# Values estimated by a neural network (not calculations)

Q: What does ML-r2SCAN meta-GGA give for PtZnB3 in Cmcm?
A: The maximum ρλ over the transport axes is 60 ×10⁻¹⁶ Ω m².